## Ni1 Pd1 Zn4 [C2/m]
ML-r2SCAN meta-GGA results
unscreened plasma frequency: 7.18 eV

## ordered Hf₄.₅Ti₀.₅In [P4/mmm]
ML-r2SCAN meta-GGA results
unscreened plasma frequency: 2.60 eV

## B2 In1 Ni2 Pd1 [Fdd2]
ML-r2SCAN meta-GGA results
unscreened plasma frequency: 3.48 eV

## Au3 Pd4 [R3̄m]
ML-r2SCAN meta-GGA results
unscreened plasma frequency: 5.73 eV

## Nb1 Si4 W1 [P4/mmm]
ML-r2SCAN meta-GGA results
unscreened plasma frequency: 3.55 eV

## Co9 Ta2 V1 [I4mm]
ML-r2SCAN meta-GGA results
unscreened plasma frequency: 3.00 eV

## B3 Cu3 Hf2 Zr1 [Pmm2]
ML-r2SCAN meta-GGA results
unscreened plasma frequency: 3.50 eV

## Au4 Ir1 Mo5 [P4/mmm]
ML-r2SCAN meta-GGA results
unscreened plasma frequency: 5.40 eV